| compound | symmetry | method | remark | result |
|---|---|---|---|---|
| In0.6875Ga0.3125Sb/In0.5Al0.5Sb on GaSb(110) | - | ML-HSE06 + spin-orbit coupling | this method failed a lab check | electron barrier from the first layer into the second 0.4 eV |
| Si–Li–Ta–O glass (24 at.% Si, 10.7 at.% Li, 3.4 at.% Ta and 61.9 at.% O) | - | ML-r²SCAN | a learned potential made the glass | static dielectric constant 6.0 |
| monoclinic C₁₂H₁₈IN | #4 | ML-r2SCAN+rVV10 | - | predicted band gap 3.8 eV |
| monoclinic TlSnBr₃ | #11 | ML-r2SCAN+rVV10 | - | mean electron mass 0.6 m_e |